Machine-learning estimates for materials that may not exist (not simulated directly)

amorphous In64Hf26Sn10 oxide | ML-r2SCAN+rVV10 (remark: a learned potential made the glass) | density ρ: 7.54 g/cm³
W$_{54}$B$_{22}$N$_{24}$ glass | ML-r²SCAN (remark: a learned potential made the glass) | density ρ: 14.69 g/cm³
glassy Fe$_{66}$Si$_{24}$P$_{10}$ | ML-r²SCAN (remark: a learned potential made the glass) | density ρ: 6.62 g/cm³
Sb$_{15}$Te$_{34}$Se$_{25}$S$_{26}$ glass | ML-r2SCAN+rVV10 (remark: a learned potential made the glass) | density ρ: 4.77 g/cm³
amorphous Ti62Ir30Sc8 oxynitride with 29% N | ML-r2SCAN+rVV10 (remark: a learned potential made the glass) | density ρ: 5.94 g/cm³
53.8ZrO$_{2}$-15.4Sc$_{2}$O$_{3}$-12.8Al$_{2}$O$_{3}$-17.9HfO$_{2}$ glass (mol%) | ML-r2SCAN+rVV10 (remark: a learned potential made the glass) | density ρ: 5.38 g/cm³
78.8SiO$_{2}$-10.9P$_{2}$O$_{5}$-7.9Al$_{2}$O$_{3}$-2.4B$_{2}$O$_{3}$ glass (mol%) | ML-r2SCAN+rVV10 (remark: a learned potential made the glass) | density ρ: 2.27 g/cm³
amorphous Hf62Pt25Sr13 oxynitride with 50% N | ML-r2SCAN+rVV10 (remark: a learned potential made the glass) | density ρ: 9.23 g/cm³
Si$_{0.47}$Y$_{0.27}$Al$_{0.26}$O$_{1.372}$N$_{0.242}$ glass | ML-r2SCAN+rVV10 (remark: a learned potential made the glass) | density ρ: 3.50 g/cm³
79.1SiO$_{2}$-9.9La$_{2}$O$_{3}$-11ZnO glass (mol%) | ML-r2SCAN+rVV10 (remark: a learned potential made the glass) | density ρ: 3.35 g/cm³
glassy Fe$_{47}$Co$_{39}$B$_{14}$ | ML-r²SCAN (remark: a learned potential made the glass) | density ρ: 7.91 g/cm³
55.1K$_{2}$O-31.8La$_{2}$O$_{3}$-13.1HfO$_{2}$ glass (mol%) | ML-r2SCAN+rVV10 (remark: a learned potential made the glass) | density ρ: 4.70 g/cm³
25.8In$_{2}$O$_{3}$-41.5ZnO-32.7SnO$_{2}$ glass (mol%) | ML-r2SCAN+rVV10 (remark: a learned potential made the glass) | density ρ: 6.50 g/cm³
glassy Nb$_{71}$Si$_{13}$B$_{16}$ | ML-r²SCAN (remark: a learned potential made the glass) | density ρ: 7.44 g/cm³
25In$_{2}$O$_{3}$-40SnO$_{2}$-35TiO$_{2}$ glass (mol%) | ML-r2SCAN+rVV10 (remark: a learned potential made the glass) | density ρ: 6.06 g/cm³
46.7HfO$_{2}$-34.4ZnO-11.1Lu$_{2}$O$_{3}$-7.8TiO$_{2}$ glass (mol%) | ML-r2SCAN+rVV10 (remark: a learned potential made the glass) | density ρ: 8.21 g/cm³
65SiO$_{2}$-30MgO-5ZrO$_{2}$ glass (mol%) | ML-r2SCAN+rVV10 (remark: a learned potential made the glass) | density ρ: 2.70 g/cm³
Hf$_{0.38}$Ge$_{0.37}$Si$_{0.25}$O$_{0.511}$N$_{0.992}$ glass | ML-r2SCAN+rVV10 (remark: a learned potential made the glass) | density ρ: 6.58 g/cm³
As$_{23}$Ge$_{27}$Ga$_{14}$Se$_{36}$ glass | ML-r2SCAN+rVV10 (remark: a learned potential made the glass) | density ρ: 4.86 g/cm³
63.4SiO$_{2}$-29MgO-7.5B$_{2}$O$_{3}$ glass (mol%) | ML-r2SCAN+rVV10 (remark: a learned potential made the glass) | density ρ: 2.43 g/cm³
glassy Co$_{81}$W$_{13}$In$_{6}$ | ML-r²SCAN (remark: a learned potential made the glass) | density ρ: 10.76 g/cm³
78SiO$_{2}$-11.6B$_{2}$O$_{3}$-10.4P$_{2}$O$_{5}$ glass (mol%) | ML-r2SCAN+rVV10 (remark: a learned potential made the glass) | density ρ: 2.21 g/cm³
P$_{6}$Se$_{34}$S$_{60}$ glass | ML-r2SCAN+rVV10 (remark: a learned potential made the glass) | density ρ: 2.75 g/cm³
73.9SiO$_{2}$-17.4ZrO$_{2}$-8.7B$_{2}$O$_{3}$ glass (mol%) | ML-r2SCAN+rVV10 (remark: a learned potential made the glass) | density ρ: 2.60 g/cm³
amorphous Na19Sb51Te30 | ML-r2SCAN+rVV10 (remark: a learned potential made the glass) | density ρ: 5.55 g/cm³
amorphous K61Ba39 oxide | ML-r2SCAN+rVV10 (remark: a learned potential made the glass) | density ρ: 4.26 g/cm³
85.7SiO$_{2}$-9.1P$_{2}$O$_{5}$-5.1Li$_{2}$O glass (mol%) | ML-r2SCAN+rVV10 (remark: a learned potential made the glass) | density ρ: 2.28 g/cm³
65TeO$_{2}$-22.7La$_{2}$O$_{3}$-12.3GeO$_{2}$ glass (mol%) | ML-r2SCAN+rVV10 (remark: a learned potential made the glass) | density ρ: 5.58 g/cm³
65SiO$_{2}$-35PbO glass (mol%) | ML-r2SCAN+rVV10 (remark: a learned potential made the glass) | density ρ: 4.63 g/cm³
amorphous As37Si26Te37 | ML-r2SCAN+rVV10 (remark: a learned potential made the glass) | density ρ: 4.50 g/cm³
38.6Al$_{2}$O$_{3}$-48.5SiO$_{2}$-12.9La$_{2}$O$_{3}$ glass (mol%) | ML-r2SCAN+rVV10 (remark: a learned potential made the glass) | density ρ: 3.53 g/cm³
66.3HfO$_{2}$-11.4B$_{2}$O$_{3}$-9Al$_{2}$O$_{3}$-13.3SrO glass (mol%) | ML-r2SCAN+rVV10 (remark: a learned potential made the glass) | density ρ: 6.91 g/cm³